SrPd2InAl4 in R-3m
functional: ML-r²SCAN
interband contribution to ε_2 at 0.5 eV: 41.7